Calculated results with some random noise added

formula, space group, system, functional, remark, result
3C-carborundum, -, "interstitial Pd diffusion, q=0", approximate r²SCAN, -, migration barrier in all three dimensions 2.13 eV
monoclinic hafnium dioxide, -, Ba-Sc pair (BaHf–ScHf), approximate HSE, the host may rearrange around Ba_Hf–Sc_Hf(0); the host may rearrange around Ba_Hf–Sc_Hf(-1), (0/−) defect level below the bottom of the conduction band 4.71 eV
cubic indium monophosphide, F-43m, Se-Sn pair (SeP–SnIn), approximate HSE, -, Eb (positive = bound) for neutral pair from neutral constituents -0.55 eV
C, Fd-3m, Be on C's site next to O on C's site, approximate HSE, -, Eb (positive = bound) for (Be(C)-O(C))^{+} formed from Be(C)^{0} + O(C)^{+} 4.7 eV
hafnium zirconate (HfZrO4), Pc, "Mg-Mg pair (MgHf–MgHf), an ordered alloy", approximate HSE, the host may rearrange around Mg_Hf–Mg_Hf(-2), Eb (positive = bound) for (Mg(Hf)-Mg(Hf))^{2-} formed from Mg(Hf)^{-} + Mg(Hf)^{-} 1.11 eV
diamond cubic elemental silicon, -, Bi-P pair (BiSi–PSi), approximate HSE, -, (2+/+) defect level below the bottom of the conduction band 0.42 eV
GaN, P63mc, "La migration by the interstitial mechanism, wurtzite, charge +3", approximate r²SCAN, "In r2SCAN a form with the displaced host atom further from the guest, or the host further rearranged, lies up to 0.8 eV below the lowest compact form", barrier to migration along the (0 0 1) plane 1.47 eV
bixbyite indium sesquioxide, -, "interstitial Ag diffusion, q=+1", approximate HSE, -, migration barrier in all three dimensions 1.01 eV
hafnon (hafnium(IV) silicate), -, La-Y pair (LaHf–YHf), approximate HSE, -, Eb (positive = bound) for Fermi energy at mid-gap -0.4 eV
monoclinic zirconium oxide, P2_1/c, Ca-Cl pair (CaZr–ClO), approximate HSE, the host may rearrange around Ca_Zr–Cl_O(+3); Ca_Zr–Cl_O(+3) may not be converged; the host may rearrange around Ca_Zr(0); the host may rearrange around Cl_O(+3), Eb (positive = bound) for (Ca(Zr)-Cl(O))^{3+} formed from Ca(Zr)^{0} + Cl(O)^{3+} 0.53 eV
disilicon dinitride oxide (Si2N2O), Cmc2_1, O-vacancy pair (ON–VSi), approximate HSE, O_N–v_Si can rearrange into a lower defect; v_Si can rearrange into a lower defect, Eb (positive = bound) for (O(N)-V(Si))^{+} formed from O(N)^{+} + V(Si)^{0} 1.94 eV
rhombohedral lanthanum aluminum oxide, R-3c, N-H pair (N(O)–H(i)), approximate HSE, the host may rearrange around N_O–H_i(+2), Eb (positive = bound) for (N(O)-H(i))^{2+} formed from N(O)^{+} + H(i)^{+} 0.78 eV
bixbyite yttrium(III) oxide, -, "interstitial Ar diffusion, q=0", approximate r²SCAN, -, migration barrier in all three dimensions 2.35 eV
alpha-aluminium oxide, -, C-Cu pair (C(O)–Cu(i)), approximate HSE, the host may rearrange around C_O–Cu_i(+3); a level of C_O–Cu_i may be missing, (3+/+) defect level below the bottom of the conduction band 5.75 eV
low quartz (silicon(IV) oxide), -, Zr-vacancy pair (ZrSi–VSi), approximate HSE, a lower state of Zr_Si–v_Si(+1) may be missing; Zr_Si–v_Si can rearrange into a lower defect, (+/0) defect level below the bottom of the conduction band 7.14 eV
zinc-blende gallium monoarsenide, F-43m, As-O pair (AsGa–OAs), approximate HSE, at or just beyond a band edge in HSE06, (−/3−) defect level above the top of the valence band 1.77 eV
zircon-type ZrSiO4, -, N-Y pair (NO–YZr), approximate HSE, the host may rearrange around N_O–Y_Zr(+1), Eb (positive = bound) for (N(O)-Y(Zr))^{+} formed from N(O)^{2+} + Y(Zr)^{-} 0.79 eV
monoclinic gallia, -, Hf-Ti pair (HfGa–TiGa), approximate HSE, -, Eb (positive = bound) for (Hf(Ga)-Ti(Ga))^{2+} formed from Hf(Ga)^{+} + Ti(Ga)^{+} -0.36 eV
bixbyite scandium(III) oxide, -, "interstitial Cu diffusion, q=+2, unpaired electrons: 1", approximate r²SCAN, -, migration barrier in all three dimensions 0.29 eV
CaF2, Fm-3m, La on Ca's site next to O on F's site, approximate HSE, the host may rearrange around La_Ca–O_F(+2); the host may rearrange around O_F(+2), Eb (positive = bound) for Fermi level at the host's own trapped hole's level -1.03 eV
diamond-cubic germanium, -, S-Sn pair (SGe–SnGe), approximate HSE, -, (+/0) defect level above the top of the valence band 0.36 eV
α-tin(II) oxide, -, vacancy-vacancy pair (VO–VSn), approximate HSE, -, Eb (positive = bound) for (V(O)-V(Sn))^{0} formed from V(O)^{2+} + V(Sn)^{2-} 1.29 eV
beta-trisilicon tetranitride, -, B-Ti pair (BSi–TiSi), approximate HSE, -, (0/−) defect level above the top of the valence band 1.13 eV